Output of a DFT surrogate for possibly hypothetical materials (not calculations)

## bismuth in molybdenum at 900 K
ML-r2SCAN meta-GGA results
grain-boundary segregation free energy ΔG_seg: -1.59 eV

## Ni in Ru at 800 K
ML-r2SCAN meta-GGA results
grain-boundary segregation free energy ΔG_seg: -0.38 eV

## Mn in Pt at 750 K
ML-r2SCAN meta-GGA results
grain-boundary segregation free energy ΔG_seg: 0.09 eV

## calcium in rhodium at 850 K
ML-r2SCAN meta-GGA results
grain-boundary segregation free energy ΔG_seg: -1.18 eV